an ML model of a dielectric-dependent hybrid with spin–orbit coupling predicts that K0.5Ag0.5TaO3/SrZrO3 on YLuO3(001) (remark: this method failed a lab check) has a barrier height for holes going from K0.5Ag0.5TaO3 to SrZrO3 of 0.7 eV.